Surrogate-model predictions for known or invented materials:

Calculations on the hexagonal NbSi2(10-10)/tetragonal MoSi2(001) interface with ML-r2SCAN+rVV10 (remark: this method failed a lab check) yield a W_sep of 3.4 J m-2.

Calculations on the tetragonal AgAlSe2(101)/tetragonal HfO2(001) interface, coincidence cell 4 with ML-r2SCAN+rVV10 (remark: this method failed a lab check) yield a W_sep of 0.8 J m-2.

With ML-r2SCAN+rVV10, we obtain for the tetragonal InGaP2(100) [zincblende (110)]/monoclinic Ni3Sn4(001) interface, coincidence cell 4 (remark: this method failed a lab check) a W_sep of 1.3 J m-2.

With ML-r2SCAN+rVV10, we obtain for the fcc Au(110)/trigonal CaMg2Sb2(0001) interface (remark: this method failed a lab check) a W_sep of 1.7 J m-2.

Calculations on P42/mnm MoO2(100) on Immm K2PtS2(011) with ML-r2SCAN+rVV10 (remark: this method failed a lab check) yield a W_sep of 0.5 J m-2.

With ML-r2SCAN+rVV10, we obtain for the orthorhombic ScAlN2(110) [wurtzite (10-10)]/tetragonal Ga2Te5(100) interface (remark: this method failed a lab check) a W_sep of 0.6 J m-2.

With ML-r2SCAN+rVV10, we obtain for the orthorhombic La4O4Se3(100)/orthorhombic SnS(100) interface (remark: this method failed a lab check) a W_sep of 0.5 J m-2.

With ML-r2SCAN+rVV10, we obtain for the rhombohedral SrZrN2(10-14)/tetragonal SnO2(110) interface (remark: this method failed a lab check) a W_sep of 1.4 J m-2.

With ML-r2SCAN+rVV10, we obtain for the orthorhombic BaBr2(101)/hexagonal WC(10-10) interface (remark: this method failed a lab check) a W_sep of 0.4 J m-2.

Calculations on the hexagonal ScB2(10-11)/tetragonal InGaP2(112) [zincblende (110)] interface with ML-r2SCAN+rVV10 (remark: this method failed a lab check) yield a W_sep of 1.8 J m-2.

Calculations on P63/mmc Ti2AlC(0001) on P21/m In6S7(001) with ML-r2SCAN+rVV10 (remark: this method failed a lab check) yield a W_sep of 3.5 J m-2.

Calculations on the fcc Pb(111)/trigonal La2O3(0001) interface with ML-r2SCAN+rVV10 (remark: this method failed a lab check) yield a W_sep of 0.5 J m-2.

Calculations on Pnma LaScO3(100) on Im-3m Mo(111) with ML-r2SCAN+rVV10 (remark: this method failed a lab check) yield a W_sep of 2.1 J m-2.

With ML-r2SCAN+rVV10, we obtain for Fm-3m Ca(111) on R-3 ZnPtF6(01-12) (remark: this method failed a lab check) a W_sep of 6.0 J m-2.

Calculations on the cubic HfW2(111)/rhombohedral GeSb2Te4(0001) interface with ML-r2SCAN+rVV10 (remark: this method failed a lab check) yield a W_sep of 2.7 J m-2.

With ML-r2SCAN+rVV10, we obtain for P213 CoSi(111) on P63/mmc Hf(0001) (remark: this method failed a lab check) a W_sep of 4.9 J m-2.

Calculations on Fm-3m KCl(100) on Fm-3m CuO(100) with ML-r2SCAN+rVV10 (remark: this method failed a lab check) yield a W_sep of 0.5 J m-2.

Calculations on the zinc-blende AlSb(110)/tetragonal Ba2ZrO4(001) interface with ML-r2SCAN+rVV10 (remark: this method failed a lab check) yield a W_sep of 0.8 J m-2.

With ML-r2SCAN+rVV10, we obtain for the orthorhombic BeSiN2(010)/trigonal Sb2Te(0001) interface (remark: this method failed a lab check) a W_sep of 0.5 J m-2.

With ML-r2SCAN+rVV10, we obtain for the tetragonal NbPd3(001)/cubic SrTl(110) interface, coincidence cell 3 (remark: this method failed a lab check) a W_sep of 2.5 J m-2.

With ML-r2SCAN+rVV10, we obtain for the rhombohedral Al2O3(0001)/rhombohedral RbSmSe2(0001) interface (remark: this method failed a lab check) a W_sep of 0.6 J m-2.

Calculations on the fcc Ni(100)/bcc Ta(110) interface with ML-r2SCAN+rVV10 (remark: this method failed a lab check) yield a W_sep of 5.6 J m-2.

Calculations on the cubic Cu3TaSe4(110)/tetragonal CuBSe2(103) interface, coincidence cell 3 with ML-r2SCAN+rVV10 (remark: this method failed a lab check) yield a W_sep of 0.7 J m-2.

Calculations on the c-BN(110)/orthorhombic PbZrO3(011) interface with ML-r2SCAN+rVV10 (remark: this method failed a lab check) yield a W_sep of 1.2 J m-2.

With ML-r2SCAN+rVV10, we obtain for the tetragonal CdSnP2(110)/cubic SnF3(100) interface (remark: this method failed a lab check) a W_sep of 0.5 J m-2.

With ML-r2SCAN+rVV10, we obtain for the cubic GaSb(110)/C15 NdMg2(111) interface (remark: this method failed a lab check) a W_sep of 1.9 J m-2.

Calculations on the cubic TbHg(110)/orthorhombic Zn2SnO4(101) [spinel (111)] interface with ML-r2SCAN+rVV10 (remark: this method failed a lab check) yield a W_sep of 2.8 J m-2.

Calculations on the hexagonal SrPd5(10-10)/rhombohedral GeSb2Te4(0001) interface with ML-r2SCAN+rVV10 (remark: this method failed a lab check) yield a W_sep of 2.0 J m-2.

With ML-r2SCAN+rVV10, we obtain for the chalcopyrite CaGeN2(001)/orthorhombic CaTiO3(010) interface (remark: this method failed a lab check) a W_sep of 2.5 J m-2.

Calculations on the monoclinic CuNbO3(110)/cubic TiN(100) interface with ML-r2SCAN+rVV10 (remark: this method failed a lab check) yield a W_sep of 1.4 J m-2.

With ML-r2SCAN+rVV10, we obtain for F-43m AlAs(111)A on P-3m1 MgI2(0001) (remark: this method failed a lab check) a W_sep of 0.3 J m-2.

With ML-r2SCAN+rVV10, we obtain for the tetragonal CoPt(100)/rhombohedral Ba2NF(0001) interface (remark: this method failed a lab check) a W_sep of 1.4 J m-2.